Surrogate-model predictions

Zr on Hf's site next to interstitial F in polar orthorhombic HfO2 was studied in ML-HSE06 (remark: shallow levels aren't counted), where its transition level above valence band (0/-1) equals 1.2 eV.

Within surrogate HSE06, the Sc_Si-N_i pair in 4H-SiC (space group P63mc) is found to have a pair binding energy (Sc_Si(-1) + N_i(-1) → Sc_Si–N_i(-2)) of 0.16 eV.